Cu3Se2/InAlAs2 (001)
functional: ML-r2SCAN with HSE06 band edges
remark: this method failed a lab check
electron injection barrier: 0.75 eV